Output of a DFT surrogate (not first-principles results):

ML-r2SCAN+rVV10 predicts that BaCe2GeSO4(10-1) surface in C2/c has a surface formation energy of 0.81 J/m2.